Neural-network predictions (not calculations).

compound & symmetry & method & remark & result \\
\hline
Cu$_{2}$SeS$_{3}$(110) slab & Cc, No. 9 & ML-r2SCAN+rVV10 & - & specific surface energy 0.40 J m⁻² \\
amorphous SiO$_{2}$/HfO$_{2}$ with a mixed-oxide dipole layer (75% V, 25% P) & - & ML-DFT (r2SCAN) & a learned potential made the glass; this method failed a lab check; the HfO2 is largely crystalline & threshold voltage shift -0.303 V \\
Cd$_{0.5}$Hg$_{0.5}$Te/Cd$_{0.8125}$Hg$_{0.1875}$S heterostructure, strained to InAs (110) & - & ML-HSE06+SOC & this method failed a lab check & CBO (Hg$_{0.1875}$Cd$_{0.8125}$S − Hg$_{0.5}$Cd$_{0.5}$Te) -0.42 eV \\
amorphous Ti66Hf17Ge17 oxide & - & ML-r2SCAN+rVV10 & a learned potential made the glass & gravimetric density 4.99 g/cm^3 \\